Approximate values: calculated results with some random noise added.

Result for the Al impurity in Mo at T = 650 K, approximate r2SCAN level, grain-boundary segregation free energy ΔG_seg: about -0.11 eV.
Entry for the Os impurity in Au at T = 900 K: approximate r2SCAN grain-boundary segregation free energy ΔG_seg = about -0.43 eV.
For Ti in Ir at 450 K, the grain-boundary segregation free energy ΔG_seg expected from approximate r2SCAN is -0.28 eV.
Result for the Pt impurity in Ag at T = 450 K, approximate r2SCAN level, grain-boundary segregation free energy ΔG_seg: about -0.17 eV.
The short answer is that the approximate r2SCAN grain-boundary segregation free energy ΔG_seg for Br in W at 900 K is about -1.90 eV.
Applied to Si in Co at 700 K, approximate r2SCAN gives the grain-boundary segregation free energy ΔG_seg as about -0.35 eV.
We report the approximate r2SCAN grain-boundary segregation free energy ΔG_seg for the Mn impurity in Ru at T = 600 K as about -0.78 eV.
We report the approximate r2SCAN grain-boundary segregation free energy ΔG_seg for the As impurity in Ag at T = 400 K as -0.17 eV.
The entry for the Al impurity in Co at T = 700 K records the approximate r2SCAN grain-boundary segregation free energy ΔG_seg as about -0.4 eV.
Within the approximate r2SCAN approximation, the grain-boundary segregation free energy ΔG_seg for the Te impurity in Rh at T = 700 K takes the value about -1.0 eV.
The table lists the approximate r2SCAN grain-boundary segregation free energy ΔG_seg for the Ga impurity in Ru at T = 800 K as about -0.7 eV.
When the Ru impurity in Cu at T = 600 K is treated with approximate r2SCAN, the grain-boundary segregation free energy ΔG_seg is about -0.12 eV.
